Predictions of a model fitted to DFT for materials that may not exist (not first-principles results).

When monoclinic Ca4Ga2O7 [#14] is calculated with ML-DFT (r2SCAN), the electron effective mass m* is 0.45 mₑ.

When triclinic Sb4S10 [#2] is calculated with ML-r2SCAN+rVV10, the electron effective mass m* is 0.67 mₑ.

We ran ML-r2SCAN+U on monoclinic CaZr(AsO4)(OH) [#8] and found that its electron effective mass m* is 1.58 mₑ.

We ran ML-DFT (r2SCAN) on monoclinic CsLiSi2O5 [#4] and found that its electron effective mass m* is 0.48 mₑ.

When rhombohedral CdZnCr2O8 [#148] is calculated with ML-DFT (r2SCAN), the electron effective mass m* is 4.6 mₑ.

We ran ML-DFT (r2SCAN) on triclinic La2Y4AlGaO12 [#2] and found that its electron effective mass m* is 0.93 mₑ.

When orthorhombic CaCoSi4Se10 [#68] is calculated with ML-r2SCAN+U, the electron effective mass m* is 6.7 mₑ.

We ran ML-r2SCAN+rVV10 on TlHgIrCl6 [P312] and found that its electron effective mass m* is 1.08 mₑ.

When tetragonal RbCaNpO4 [#107] is calculated with ML-DFT (r2SCAN), the electron effective mass m* is 5.8 mₑ.

When triclinic LaGdS3 [#1] is calculated with ML-r2SCAN+rVV10, the electron effective mass m* is 0.97 mₑ.

We ran ML-r2SCAN+rVV10 on monoclinic Cs6HF5 [#12] and found that its electron effective mass m* is 0.87 mₑ.

We ran ML-DFT (r2SCAN) on monoclinic CaMg15Nb32O96 [#5] and found that its electron effective mass m* is 5.2 mₑ.

We ran ML-r2SCAN+rVV10 on Sr4SbTe2Br [I4/mmm] and found that its electron effective mass m* is 0.37 mₑ.

We ran ML-r2SCAN+U on orthorhombic MnTi2SbO8 [#65] and found that its electron effective mass m* is 2.53 mₑ.

We ran ML-DFT (r2SCAN) on rhombohedral Y12Si5S28 [#167] and found that its electron effective mass m* is 2.50 mₑ.

We ran ML-r2SCAN+U on CsUO3 [Pm-3m] and found that its electron effective mass m* is 2.10 mₑ.

When monoclinic VOFI [#5] is calculated with ML-r2SCAN+U+rVV10, the electron effective mass m* is 1.65 mₑ.

We ran ML-HSE06 + SOC on orthorhombic TiPb3Se2O5 [#60] and found that its electron effective mass m* is 0.54 mₑ.

When monoclinic Cs3Ca2ThSe6 [#12] is calculated with ML-r2SCAN+rVV10, the electron effective mass m* is 1.04 mₑ.

When orthorhombic Y2BiScS6 [#73] is calculated with ML-DFT (r2SCAN), the electron effective mass m* is 1.02 mₑ.

When monoclinic C8H18Zr2NiO6 [#4] is calculated with ML-r2SCAN+rVV10, the electron effective mass m* is 20.9 mₑ.

When cubic K2Ge2Te3 [#198] is calculated with ML-r2SCAN+rVV10, the electron effective mass m* is 1.78 mₑ.

When triclinic CaSc2V2SO11 [#2] is calculated with ML-DFT (r2SCAN), the electron effective mass m* is 8.0 mₑ.

We ran ML-DFT (r2SCAN) on GaSbO4 [Pna21] and found that its electron effective mass m* is 0.257 mₑ.

When trigonal Fr2LiCrFeH6F3 [#164] is calculated with ML-r2SCAN+U, the electron effective mass m* is 4.7 mₑ.

When orthorhombic PbGa2S4 [#70] is calculated with ML-DFT (r2SCAN), the electron effective mass m* is 0.79 mₑ.

When rhombohedral DyCuS2 [#166] is calculated with ML-DFT (r2SCAN), the electron effective mass m* is 0.59 mₑ.

We ran ML-r2SCAN+rVV10 on NaGdTe2 [R-3m] and found that its electron effective mass m* is 0.55 mₑ.

We ran ML-DFT (r2SCAN) on monoclinic Ca2GdTaS6 [#14] and found that its electron effective mass m* is 0.78 mₑ.

We ran ML-DFT (r2SCAN) on rhombohedral Ge(WO4)2 [#146] and found that its electron effective mass m* is 2.15 mₑ.

When CsCr2OsO6 [P6322] is calculated with ML-r2SCAN+U, the electron effective mass m* is 9.9 mₑ.

We ran ML-r2SCAN+rVV10 on Sr2CuPaS5 [Cmc21] and found that its electron effective mass m* is 10.2 mₑ.